| Crystal | Symmetry | System | Theory | Remark | Result |
|---|---|---|---|---|---|
| ZnSe1−xTex (x = 0.125)–AlxGa1−xAs (x = 0.8125) heterointerface grown on GaAs(001) | - | - | ML-HSE06 with spin–orbit coupling | this method failed a lab check | conduction band offset of Al0.8125Ga0.1875As with respect to ZnSe0.875Te0.125 0.21 eV |
| orthorhombic Sn2S3 (001) on top of trigonal ZrSe2 (0001) | - | - | ML-r²SCAN+rVV10 with HSE06 band edges | - | valence band offset of Sn2S3 with respect to ZrSe2 0.23 eV |
| K2CaTe4 | Cmc21, No. 36 | - | ML-r²SCAN+rVV10 | - | shear modulus 11.3 GPa |
| Li3LaBi2S6 | C2/m, No. 12 | - | ML-DFT (r2SCAN) | without LO-TO splitting | highest-frequency Γ mode without LO–TO splitting 305 cm-1 |
| fcc Ag | - | dilute limit of Pd doping | ML-DFT (r2SCAN) | - | solution energy relative to the elemental solute -0.22 eV |
| SrMgRuO7 | P1, No. 1 | - | ML-DFT (r2SCAN) | - | estimated band gap 0.58 eV |
| Mg2SiO4 | Pnma, No. 62 | - | ML-DFT (r2SCAN) | - | ε(0) 6.9 |
| Sr6La6ZnCuPdRu | R3, No. 146 | - | ML-DFT (r2SCAN) | - | shear modulus 11.8 GPa |
| HfBe | Pm-3m | (110) surface | ML-RPBE | - | E_ads of OH (RPBE) -2.10 eV |
| TiSi contact on AlN (000-1) | - | - | ML-DFT (r2SCAN) | - | interface energy per unit area 2.26 J/m² |
| W | Im-3m | dilute Ir solute | ML-DFT (r2SCAN) | - | solution energy relative to the elemental solute 0.73 eV |
| SrIn2N2 | R-3m, No. 166 | carbon-on-nitrogen substitution (C_N) | ML-hybrid DFT (HSE06) | further charges may be stable | (1−/0) thermodynamic transition level above the valence band edge 0.42 eV |
| Hf | P63/mmc, No. 194 | dilute limit of Y doping | ML-DFT (r2SCAN) | - | solution energy relative to the elemental solute 0.64 eV |
| DyMoB4 | Pbam, No. 55 | at 300 K | ML-DFT (r2SCAN) | - | lattice thermal conductivity without isotope scattering 38 W m-1 K-1 |
| Zn2AlIrO6 | P21/c, No. 14 | - | ML-r²SCAN+U | - | shear modulus 96 GPa |
| Np2Fe3Co | P63/mmc | - | ML-DFT (r2SCAN) | - | ħω_p 2.43 eV |
| GaAs–AlxGa1−xAs (x = 0.375) heterointerface grown on In0.9375Al0.0625P(001) | - | - | ML-HSE06 with spin–orbit coupling | this method failed a lab check | conduction band offset of Al0.375Ga0.625As with respect to GaAs 0.33 eV |
| cubic CuBr (110) on top of orthorhombic YCuS2 (100), coincidence cell 2 | - | - | ML-r²SCAN+rVV10 with HSE06 band edges | - | valence band offset of CuBr with respect to YCuS2 0.55 eV |
| melt-quenched amorphous Ge–As–Se (20 at.% Ge, 25 at.% As and 55 at.% Se) | - | - | ML-r²SCAN+D3 | a learned potential made the glass | estimated electronic gap not counting tail states 1.65 eV |
| melt-quenched amorphous bismuth titanium germanium barium oxide (Ti/(Bi+Ti+Ge+Ba) = 0.23, Ge/(Bi+Ti+Ge+Ba) = 0.2, Ba/(Bi+Ti+Ge+Ba) = 0.04) | - | - | ML-r²SCAN+rVV10 | a learned potential made the glass | energy of formation from the elements -1.98 eV atom⁻¹ |
| K2PuO2Cl4 | C2/m, No. 12 | (100) facet, from the bulk band edges | ML-r²SCAN+rVV10 | - | IP 6.65 eV |
| tetragonal YSi2 (001) deposited on rhombohedral NiS (10-11) | - | - | ML-r²SCAN+rVV10 | this method failed a lab check | separation work 2.02 J/m² |
| Rb3Ge4 | P-4, No. 81 | (Rb_Ge + Ge_Rb) defect complex, charge: 0 | ML-DFT (r2SCAN) | - | swap energy ΔE_swap for two nearby atoms 1.91 eV |
| Co3VSe2S2 | Cmm2 | (112) surface, from the bulk band edges | ML-DFT (r2SCAN) | - | IP 5.28 eV |